A fitted model's guesses for possibly hypothetical materials (not simulated directly):

[ML-r²SCAN with HSE06's shift] a-Si0.58Ta0.32Zr0.1O2.16 (remark: a learned potential made the glass; this method failed a lab check): estimated Tauc gap = 5.24 eV
[ML-r²SCAN with HSE06's shift] a-Se0.34Ge0.29Te0.28Sn0.09 (remark: a learned potential made the glass; this method failed a lab check): estimated Tauc gap = 0.71 eV